Calculated results with some random noise added

[approximate HSE06] HfO2 (space group No. 29), defect pair of substitutional Al on the Hf site and substitutional F on the O site: transition level above valence band (0/-2) = 5.99 eV
[approximate HSE06] ordered Hf0.5Zr0.5O2 (space group No. 7), defect pair of substitutional Mg on the Hf site and substitutional Ta on the Hf site, long-range-ordered alloy (remark: the host may rearrange around Mg_Hf–Ta_Hf(+2); the host may rearrange around Mg_Hf–Ta_Hf(+1)): transition level above valence band (+2/+1) = 0 eV